Machine-learning estimates, not calculations

At the estimated HSE06 level, Pd occupying one Si site and interstitial F on neighbouring sites in 4H-SiC shows a binding energy of the pair in charge state -2 of 0.01 eV. According to surrogate HSE06, substitutional Y on the Hf site in the first coordination shell of the P_Hf substitutional defect in monoclinic HfO2 has an energy gain upon P_Hf(-1) + Y_Hf(-1) → P_Hf–Y_Hf(-2) of 0.08 eV. According to ML-estimated HSE06, the Li-on-Zr substitution in the first coordination shell of the Re_Zr substitutional defect in monoclinic ZrO2 (remark: shallow levels aren't counted) has a ε(+3/+2) referenced to the valence band edge of 0.51 eV. According to ML-HSE06, substitutional Sb on the Si sublattice next to a Cr interstitial in c-Si has a neutral complex dissociation energy of 0.08 eV.